Values estimated by a neural network for known or invented materials (not first-principles results).

With ML-DFT (r2SCAN), we obtain for Rb2Ca3AgF9 (space group Pc) a hole mass of 25.2 m0.
Calculations on Ca₃In₂O₆ (space group I4/mmm) with ML-r2SCAN, averaged at 300 K, over all directions yield an average effective mass of holes of 1.04 m0.
Calculations on Rb₄Cd₃F₁₀ (space group I4/mmm) with ML-DFT (r2SCAN) yield a hole mass of 1.79 m0.
With ML-DFT (r2SCAN), we obtain for KBiSb₄O₁₂ (space group P2₁/c) a hole mass of 4.7 m0.
With ML-r2SCAN+rVV10, without spin-orbit coupling, averaged at 300 K, over all directions, we obtain for Cs₄NaAgCl₆ (space group Cm) an average effective mass of holes of 10.1 m0.
With ML-r2SCAN+rVV10, we obtain for Sr₂BiAlS₅ (space group Cmc2₁) a hole mass of 1.01 m0.
Calculations on NaAg2AlF6 (space group R-3) with ML-DFT (r2SCAN) yield a hole mass of 17.2 m0.
Calculations on Tl₂SrSeCl₆ (space group R3) with ML-r2SCAN+rVV10 yield a hole mass of 5.1 m0.
With ML-DFT (r2SCAN), we obtain for K₄NaNb₅O₁₅ (space group Pm) a hole mass of 2.69 m0.
Calculations on KVOF₃ (space group Pnma) with ML-r2SCAN+U yield a hole mass of 23.8 m0.
Calculations on RbCeNiS₃ (space group P1̄) with ML-DFT (r2SCAN) yield a hole mass of 9.8 m0.
With ML-r2SCAN+U, we obtain for Sr₂CrO₃F (space group P4/nmm) a hole mass of 3.5 m0.
With ML-r2SCAN+rVV10, we obtain for NaCeNiS₃ (space group P2₁/c) a hole mass of 9.2 m0.
Calculations on KSrCrCl₆ (space group P3̄1c) with ML-r2SCAN+U+rVV10 yield a hole mass of 14.3 m0.
Calculations on Cs₂CuCrO₄ (space group C2/c) with ML-r2SCAN+rVV10 yield a hole mass of 12.3 m0.
With ML-r2SCAN+rVV10, we obtain for FH₄BiO₂(SO₄)·3H₂O (space group P2₁) a hole mass of 5.1 m0.
With ML-DFT (r2SCAN), we obtain for Ba₆GeO₈ (space group Fm3̄m) a hole mass of 1.42 m0.
Calculations on AlScO₄ (space group P2₁/c) with ML-r2SCAN+U yield a hole mass of 2.09 m0.
Calculations on Ra₂SrCoO₆ (space group C2/m) with ML-DFT (r2SCAN) yield a hole mass of 3.7 m0.
With ML-DFT (r2SCAN), we obtain for Ba2InNbO6 (space group P-1) a hole mass of 2.37 m0.
With ML-r2SCAN+rVV10, we obtain for Rb₂TeI₂Br₄ (space group I4/m) a hole mass of 1.22 m0.
With ML-r2SCAN+U, we obtain for Mn₂IF₃ (space group Pc) a hole mass of 1.54 m0.
With ML-DFT (r2SCAN), we obtain for K₃Sr₂PuO₆ (space group P1̄) a hole mass of 22.2 m0.
Calculations on Co(PF₆)Br (space group P1) with ML-r2SCAN+rVV10 yield a hole mass of 16.3 m0.
With ML-r2SCAN+rVV10, we obtain for Y(NH₃)₂Cl₃ (space group P1̄) a hole mass of 3.3 m0.
With ML-DFT (r2SCAN), we obtain for NaSbSeS (space group C2221) a hole mass of 0.51 m0.
Calculations on CsKSnTeS₂ (space group C2/m) with ML-r2SCAN+rVV10 yield a hole mass of 1.40 m0.
Calculations on Si₈H₉ClF₃NO (space group P1) with ML-r2SCAN+rVV10 yield a hole mass of 2.95 m0.
With ML-r2SCAN+rVV10, we obtain for CsPO₂S (space group P1̄) a hole mass of 13.0 m0.
Calculations on RbNaMg₅Sb₆P₂ (space group P1̄) with ML-r2SCAN+rVV10 yield a hole mass of 0.83 m0.
Calculations on H8C8NO2F (space group P21/c) with ML-r2SCAN+rVV10 yield a hole mass of 7.8 m0.
With ML-DFT (r2SCAN), we obtain for TbHPo (space group P-6m2) a hole mass of 0.295 m0.